Estimated by a model fitted to DFT

{"compound": "orthorhombic ZrSi(001)/rhombohedral B13C2(0001)", "method": "surrogate r2SCAN+rVV10", "separation work [J m-2]": 3.19}